* Cu7Ca29LiP22 (P212121): ML-HSE06 formation enthalpy -1.13 eV/atom